Ba2AlPaO6 (Fm-3m) by ML-r2SCAN => bulk modulus 157 GPa
Sc6Mg7 (P-3) by ML-r2SCAN => bulk modulus 47.4 GPa